Estimated by a model fitted to DFT

1. Sr₂NBr (10-14)/Li₂O (111) stack: ML-estimated r2SCAN+rVV10 work of separation 0.44 J/m2
2. P21/c Pt5Se4(001) on Fd-3m C(111): ML-estimated r2SCAN+rVV10 (remark: this method failed a lab check: work of separation) work of separation 2.17 J/m2
3. Pm-3m NbO(100) on Fm-3m Ag(100): ML-estimated r2SCAN+rVV10 work of separation 2.53 J/m2
4. Mo₂N (101)/RbCaF₃ (110) stack: ML-estimated r2SCAN+rVV10 (remark: this method failed a lab check: work of separation) work of separation 1.02 J/m2
5. P-6m2 TaN(11-20) on Pm-3m RuAl(100): ML-estimated r2SCAN+rVV10 work of separation 5.5 J/m2
6. Sr(001) on Al2O3(0001) (corundum structure): ML-estimated r2SCAN+rVV10 (remark: this method failed a lab check: a work of adhesion's change between two substrates) work of separation 1.66 J/m2
7. InBi (001)/Ti (0001) stack: ML-estimated r2SCAN+rVV10 work of separation 2.06 J/m2
8. HoTe (100)/CrSb (10-10) stack: ML-estimated r2SCAN+rVV10 work of separation 0.92 J/m2